# Neural-network predictions for real and hypothetical materials (not calculations)

ML-r²SCAN run on Ba3FeIr2O9 (P63/mmc), Ir and Fe on each other's sites, charge: 0 finished: antisite pair formation energy (nearby sites) = 0.76 eV
ML-r²SCAN run on La6BiS12 (R-3), Bi and La on each other's sites, charge: 0 finished: antisite pair formation energy (nearby sites) = 0.64 eV
ML-r²SCAN run on V2Ru5Rh (I4/mmm), Rh–Ru antisite pair, charge: 0 finished: antisite pair formation energy (nearby sites) = -0.24 eV
ML-r²SCAN run on ordered TiGe0.5Si0.5 (P21/m), Ge–Si antisite pair, charge: 0 finished: antisite pair formation energy (nearby sites) = 0.07 eV
ML-r²SCAN run on LiInSnO4 (P4122), Sn and In on each other's sites, charge: 0 finished: antisite pair formation energy (nearby sites) = 0.29 eV
ML-r²SCAN run on TiTa4Nb3 (Pmmm), Ti–Nb antisite pair, charge: 0 finished: antisite pair formation energy (nearby sites) = -0.20 eV
ML-r²SCAN+U run on BiFeF6 (R-3), F–Bi antisite pair, charge: 0 finished: antisite pair formation energy (nearby sites) = 5.43 eV
ML-r²SCAN run on WSO6 (Amm2), S–W antisite pair, charge: 0 finished: antisite pair formation energy (nearby sites) = 2.59 eV
ML-r²SCAN run on TaPt2 (Immm), Ta and Pt on each other's sites, charge: 0 finished: antisite pair formation energy (nearby sites) = 2.35 eV
ML-r²SCAN+rVV10 run on CaCd7Te8 (F-43m), Cd–Ca antisite pair, charge: 0 finished: antisite pair formation energy (nearby sites) = -0.16 eV
ML-r²SCAN+rVV10 run on silicon(IV) sulfide (P42/nmc), Si–S antisite pair, charge: 0 finished: antisite pair formation energy (nearby sites) = 4.93 eV
ML-r²SCAN run on Sr2SnSbS5 (Cmc21), Sn–Sr antisite pair, charge: 0 finished: antisite pair formation energy (nearby sites) = 0.60 eV
ML-r²SCAN run on La4SnSb2O10 (Pbcm), La–Sb antisite pair, charge: 0 finished: antisite pair formation energy (nearby sites) = 1.58 eV
ML-r²SCAN run on RbSb(AsO4)2 (R-3), Rb and Sb on each other's sites, charge: 0 finished: antisite pair formation energy (nearby sites) = 7.08 eV
ML-r²SCAN run on dilithium telluride (P4/nmm), Li–Te antisite pair, charge: 0 finished: antisite pair formation energy (nearby sites) = 5.33 eV
ML-r²SCAN run on V3Au (Pm-3n), Au–V antisite pair, charge: 0 finished: antisite pair formation energy (nearby sites) = 0.52 eV
ML-r²SCAN run on TcMn3 (Pm-3m), Mn–Tc antisite pair, charge: 0 finished: antisite pair formation energy (nearby sites) = 0.22 eV
ML-r²SCAN run on Mn3Ni (P4/mmm), Ni–Mn antisite pair, charge: 0 finished: antisite pair formation energy (nearby sites) = 0.15 eV
ML-r²SCAN+rVV10 run on Ba2YGaTe5 (Cmc21), Ba–Y antisite pair, charge: 0 finished: antisite pair formation energy (nearby sites) = 1.47 eV
ML-r²SCAN+rVV10 run on Ge2SeO (Pmc21), O and Se on each other's sites, charge: 0 finished: antisite pair formation energy (nearby sites) = 1.06 eV
ML-r²SCAN run on BaAuGe (P63mc), Au–Ge antisite pair, charge: 0 finished: antisite pair formation energy (nearby sites) = 0.20 eV
ML-r²SCAN run on ScGaP2 (I-42d), Ga–Sc antisite pair, charge: 0 finished: antisite pair formation energy (nearby sites) = 0.77 eV
ML-r²SCAN run on Hg3Cu2O5 (Immm), Cu–Hg antisite pair, charge: 0 finished: antisite pair formation energy (nearby sites) = 1.01 eV
ML-r²SCAN run on YRuGa3 (Pm-3m), Ga–Ru antisite pair, charge: 0 finished: antisite pair formation energy (nearby sites) = 2.01 eV